Estimated by a model fitted to DFT

With ML-estimated r2SCAN+rVV10, we obtain for SrZnO2 (100)/Al4C3 (0001) a W_sep of 1.1 J m⁻².
Calculations on YbSi2 (11-20)/Ca5P3O12F (11-20) with ML-estimated r2SCAN+rVV10 (remark: this method failed a lab check: work of separation) yield a W_sep of 1 J m⁻².
Calculations on Ir (111)/IrO2 (110) with ML-estimated r2SCAN+rVV10 yield a W_sep of 2.5 J m⁻².
Calculations on a Co (0001) coating on Mo-terminated A15-structured Mo3Si (001) with ML-estimated r2SCAN+rVV10 (remark: this method has passed no lab check, and failed one on pairs that react) yield a W_sep of 3.9 J m⁻².
Calculations on PaN (100)/YP (100) with ML-estimated r2SCAN+rVV10 yield a W_sep of 1.4 J m⁻².
Calculations on Fd-3m ZnGa2O4(100) on R-3m KErS2(10-14) with ML-estimated r2SCAN+rVV10 yield a W_sep of 1.1 J m⁻².
With ML-estimated r2SCAN+rVV10, we obtain for TiSi (210)/CaO (100) (remark: this method failed a lab check: work of separation) a W_sep of 1 J m⁻².
With ML-estimated r2SCAN+rVV10, we obtain for R3m CsGeI3(11-20) on I-42d AgGaS2(101) a W_sep of 0.3 J m⁻².